Output of a DFT surrogate (not first-principles results).

We ran ML-r²SCAN on trigonal SrRaIBr3 [#147] and found that its highest LO phonon frequency at Γ is 165 cm^-1.
When orthorhombic nickel fluoride (NiF2) [#60] is calculated with ML-r²SCAN, the highest LO phonon frequency at Γ is 535 cm^-1.